| Crystal | Space group | Method | Result |
|---|---|---|---|
| orthorhombic Au2 Se2 Y7 | Imm2 | ML-r2SCAN | plasma frequency ωp 2.09 eV |
| hexagonal Ag6 Ga6 Ir2 Se9 Sm3 | P6/mmm | ML-r2SCAN | plasma energy ħω_p (r2SCAN) 2.11 eV |
| orthorhombic Ni3 Pt3 Zr2 | Pmmm | ML-r2SCAN | plasma frequency ωp 2.32 eV |
| Tb3Pd13B2 | P6/mmm | ML-r2SCAN | plasma frequency ωp 3.37 eV |
| YIr5Nb6 | Immm | ML-r2SCAN | plasma frequency ωp 4.47 eV |
| orthorhombic B5 Ir3 W2 | Imm2 | ML-r2SCAN | plasma frequency ωp 4.15 eV |
| tetragonal Ga4 Mg9 Sr20 Zn6 Zr6 | P-42m | ML-r2SCAN | plasma frequency ωp 1.50 eV |
| TlNb4Te8 | C2/m | ML-r2SCAN+rVV10 | plasma frequency ωp 1.58 eV |